# Values estimated by a neural network for real and hypothetical materials

BN (space group F-43m), Ti on B's site
functional: ML-DD-RSH-CAM
remark: further charges may be stable
transition level above valence band (+1/0): 3.63 eV

titanite-type CaAlTaO$_{5}$, Li substituting for Ca (Li$_{Ca}$)
functional: ML-r2SCAN with HSE06 band edges
remark: further charges may be stable
transition level above valence band (+1/0): 0.70 eV

Hf3TiO8 (space group P-1), interstitial H
functional: ML-DFT-HSE06
remark: further charges may be stable
transition level above valence band (+1/0): 3.57 eV

orthorhombic KMg$_{3}$GeAs (space group P2$_{1}$2$_{1}$2$_{1}$), interstitial Ge (Ge$_{i}$)
functional: ML-DFT-HSE06
remark: further charges may be stable
transition level above valence band (+1/0): 0.54 eV

orthorhombic calcium scandium selenide (CaSc$_{2}$Se$_{4}$) (space group Cmcm), interstitial Ca (Ca$_{i}$)
functional: ML-DD-RSH-CAM
remark: further charges may be stable
transition level above valence band (+1/0): 1.62 eV

monoclinic indium selenide (InSe) (space group C2/m), Br substituting for Se (Br$_{Se}$)
functional: ML-r2SCAN+rVV10 with HSE06 band edges
remark: further charges may be stable
transition level above valence band (+1/0): 1.58 eV

orthorhombic FeOCl (space group Pmmn), Cl-on-O antisite defect (Cl$_{O}$)
functional: ML-DFT-HSE06
remark: further charges may be stable
transition level above valence band (+1/0): 2.38 eV

orthorhombic HoOBr (space group Pmmn), Se substituting for Br (Se$_{Br}$)
functional: ML-DFT-HSE06
remark: further charges may be stable; 4f levels left out
transition level above valence band (+1/0): 1.42 eV

ScF3 (space group Cmcm), interstitial Sc
functional: ML-r2SCAN with HSE06 band edges
remark: further charges may be stable
transition level above valence band (+1/0): 7.66 eV

rhombohedral CuTiPSe (space group R3m), Ga substituting for Ti (Ga$_{Ti}$)
functional: ML-r2SCAN with HSE06 band edges
remark: further charges may be stable
transition level above valence band (+1/0): 0.11 eV

trigonal calcium magnesium oxide (Ca$_{2}$MgO$_{3}$) (space group P$\bar{3}$m1), Co substituting for Mg (Co$_{Mg}$)
functional: ML-DFT-HSE06
remark: further charges may be stable
transition level above valence band (+1/0): 1.24 eV

CdSO4·H2O (space group P21/c), Cd vacancy
functional: ML-DFT-HSE06
remark: further charges may be stable
transition level above valence band (+1/0): 0.69 eV

tetragonal barium scandium oxide (Ba$_{3}$Sc$_{2}$O$_{6}$) (space group I4/mmm), Sn substituting for Sc (Sn$_{Sc}$)
functional: ML-DFT-HSE06
remark: further charges may be stable
transition level above valence band (+1/0): 2.87 eV

BaSr2F6 (space group I4/mmm), La on Sr's site
functional: ML-r2SCAN with HSE06 band edges
remark: further charges may be stable
transition level above valence band (+1/0): 8.02 eV

orthorhombic cesium copper hydride (Cs$_{4}$Cu$_{3}$H$_{10}$) (space group Cmce), Ba substituting for Cs (Ba$_{Cs}$)
functional: ML-DFT-HSE06
remark: further charges may be stable
transition level above valence band (+1/0): 2.65 eV

rhombohedral K$_{2}$Pb(SO$_{4}$)$_{2}$ (space group R$\bar{3}$m), Bi substituting for Pb (Bi$_{Pb}$)
functional: ML-DD-RSH-CAM
remark: further charges may be stable
transition level above valence band (+1/0): 5.33 eV